Predictions of a model fitted to DFT for materials that may not exist.

At the ML-r2SCAN meta-GGA level, VMo2N3(001) surface in Immm, #71 shows a work function Φ of 3.7 eV.
According to ML-r2SCAN meta-GGA, Rh12Pt4Ni21Cu7(1-10) surface in P-1, #2 has a work function Φ of 4.9 eV.
According to ML-r2SCAN meta-GGA, TiCo2Si(10-11) surface in P63/mmc, #194 has a work function Φ of 3.9 eV.
At the ML-r2SCAN meta-GGA level, GaCu2S3(010) surface in Cc, #9 shows a work function Φ of 5.7 eV.
According to ML-r2SCAN meta-GGA, Ta4PdMn5(110) surface in C2/m, #12 has a work function Φ of 4.1 eV.
At the ML-r2SCAN meta-GGA level, NiCo5(011) surface in Amm2, #38 shows a work function Φ of 4.6 eV.
At the ML-r2SCAN meta-GGA level, the (130) surface of Co2NiPt3 in Cmmm shows a work function Φ of 4.9 eV.
At the ML-r2SCAN+rVV10 level, AuS2AsTe4(100) surface in I-4, #82 shows a work function Φ of 4.8 eV.